Surrogate-model predictions

Calculations on diffusing Br interstitials, q = -1 in hexagonal La2O3 with ML-predicted HSE06 yield a kinetic barrier to long-range diffusion of 0.81 eV.
Calculations on the K_Cd-V_Cd pair, q = -3 in CdTe (zinc-blende) with ML-predicted r2SCAN yield a migration energy of 1.56 eV.
Calculations on the Mn_C–V_C complex [-1] in C (diamond-cubic) with ML-r2SCAN yield a hopping barrier for long-range diffusion of 7.64 eV.
Calculations on As_O–V_O pair [+1] in ZrO2 (P42/nmc) (tetragonal) with ML-predicted r2SCAN yield a migration energy of 2.23 eV.
Calculations on the Pd interstitial, q = +2 in GeO2 (P42/mnm) (rutile) with ML-estimated HSE06 yield a long-range migration barrier of 1.08 eV.
With surrogate HSE06, we obtain for Ga_int, q = -1 in WSe2 (P63/mmc) (bulk 2H) a hopping barrier for long-range diffusion of 1.2 eV.
Calculations on S on interstitial sites [0] in Al2O3 (corundum) with ML-predicted HSE06 yield a long-range migration barrier of 1.53 eV.
Calculations on B hopping via vacancies in Sc2O3 (Ia-3) (bixbyite, on Sc's site, paired with a vacancy of Sc, charge -3) with ML-r2SCAN yield an energy barrier for diffusion (excluding formation) of 2.06 eV.